Estimates, from a fitted model

Each compound, then its ML-estimated band gap [eV]
GaSiTe3 is 1.0
AgCdGdTe$_{3}$ is 1.2
Ca$_{1.58}$Eu$_{0.001}$MgSi$_{1.419}$O$_{6}$ is 7.0
Gd$_{1.1}$In$_{0.9}$S$_{3}$ is 1.6
SnS$_{1.96}$Se$_{0.04}$ is 2.2
AuRbSe$_{2}$ is 1.4
Sm$_{2}$Mg$_{0.94}$Zn$_{0.06}$IrO$_{6}$ is 0.9
Rb3GdBr6 is 4.7
monoclinic IrC$_{2}$S$_{2}$N$_{2}$ (C2/m) is 2.7
O$_{2}$NiF$_{5}$ is 2.0
AgZn$_{2}$Al$_{2}$DySe$_{7}$ is 2.4
BaBiTe$_{2.59}$Se$_{0.41}$ is 0.38
Ca$_{3}$ZrGe$_{2}$S$_{8.91}$O$_{0.09}$ is 2.4
In$_{2}$SrSe$_{4}$ is 2.4
CsZn1.76W0.24O6 is 3.9
ScBa2AsO6 is 4.3
AuLu0.92Nd0.08Sn is 0.26
Ag$_{2}$Ga$_{2}$GeSe$_{6}$ is 2.0
Ga$_{3}$Cs$_{3}$Si$_{7}$O$_{20}$ is 6.6
Mn$_{2}$TiSe$_{6}$ is 0.68
LiTl$_{2}$TaO$_{4}$ is 3.1
Cd$_{3}$As$_{1.6}$P$_{0.4}$ is 0.12
Cs$_{0.3}$K$_{0.7}$F is 10.2
Al$_{0.4}$Mn$_{0.6}$N is 1.7
BNaS0.27Se1.73 is 2.7
Cs$_{0.1}$K$_{0.9}$SnS$_{3}$ is 2.2
Al$_{2}$Na$_{1.2}$Ag$_{0.8}$Bi$_{2}$Se$_{3}$Cl$_{8}$ is 2.1
monoclinic BaNb$_{3}$O$_{8}$ (P2$_{1}$/c) is 3.4
Mn$_{0.8}$Fe$_{0.2}$CuO$_{2}$ is 1.6
MoN2 is 1.5
CoBr$_{3}$O$_{9}$ is 3.0
MnSi0.1Ge0.9N2 is 2.7